Crystal & Space group & Functional & Result \\
\hline
rubidium hexachloroplatinate(IV) & Fm-3m & ML-r2SCAN and r2SCAN+rVV10 & electronic permittivity 3.25 \\
SrMnPF & P4/nmm & ML-HSE06 & electronic permittivity 5.96 \\
Rb2Zr12O25 & P1 & ML-HSE06 & electronic permittivity 3.78 \\
BaCa3VAsC3O15 & P-1 & ML-HSE06 & electronic permittivity 2.87 \\
Sr15AgCu8O24 & C2 & ML-r2SCAN+U and PBEsol+U & electronic permittivity 6.72 \\
praseodymium(III) bromide & P63/m & ML-HSE06 & electronic permittivity 4.10 \\
SrLaON & Pca21 & ML-r2SCAN & electronic permittivity 4.68 \\
Ca(ClO3)2 & P21 & ML-r2SCAN and HSE06 & electronic permittivity 2.45 \\
Ga2GeO5 & Pmmn & ML-HSE06, on the structure from r2SCAN+U & electronic permittivity 3.29 \\
Ag2GeS3 & Cmc21 & ML-r2SCAN & electronic permittivity 7.14 \\
MgSiO3 & Imma & ML-HSE06 & electronic permittivity 3.20 \\
GaVO4 & C2/m & ML-r2SCAN & electronic permittivity 5.14 \\
HfMgMo2P2O14 & P-1 & ML-r2SCAN & electronic permittivity by r2SCAN 3.40 \\
CaNaCl4 & P-42c & ML-r2SCAN & electronic permittivity by r2SCAN 3.17 \\
LaZn7O3F13 & P21/m & ML-r2SCAN & electronic permittivity by r2SCAN 2.76 \\
ZnBeTe2 & I-42d & ML-HSEsol & electronic permittivity 7.15 \\
SrMgMnTe3 & P1 & ML-r2SCAN+rVV10 and PBEsol+U & electronic permittivity 6.90 \\
La2NiInO6 & P21/c & ML-HSE06 & electronic permittivity 5.31 \\
NaSmSnO4 & P4/nmm & ML-HSE06 & electronic permittivity 3.47 \\
Bi4PoTe4Se & Ibca & ML-r2SCAN & electronic permittivity by r2SCAN 29.1 \\
Sr3Sb4O9 & R3 & ML-r2SCAN & electronic permittivity 3.99 \\
K2HgO2 & I4/mmm & ML-r2SCAN & electronic permittivity by r2SCAN 2.99 \\
K6Zn2O5 & P42/mnm & ML-HSE06 & electronic permittivity 2.79 \\
AgInSnTe4 & I-4 & ML-HSE06 & electronic permittivity 9.6 \\